{"formula": "CaLa₂Ag₂Pt₄", "sg": "Pbam", "xc": "ML-DFT-r2SCAN", "interband ε2 (0.75 eV)": 33.1}
{"formula": "ScAsPo", "sg": "Pnma", "xc": "ML-r2SCAN+rVV10", "longitudinal sound speed [km/s]": 3.99}